Estimated by a model fitted to DFT

{"formula": "monoclinic HfO2", "sg": "P21/c", "case": "W_Hf-Cr_i complex", "xc": "estimated HSE06", "stabilization energy of the pair in W_Hf(+2) + Cr_i(+4) → W_Hf–Cr_i(+6) [eV]": -1.42}
{"formula": "4H-SiC", "sg": "P63mc", "case": "vacancy of C next to interstitial Fe", "xc": "ML-predicted HSE06", "reaction energy gain for v_C(0) + Fe_i(0) → v_C–Fe_i(0) [eV]": 2.86}
{"formula": "α-Al2O3", "sg": "R-3c", "case": "Ag on Al's site next to Ga on Al's site", "xc": "ML-HSE06", "remark": "shallow levels aren't counted", "depth of the 0/-1 level below the CBM [eV]": 6.8}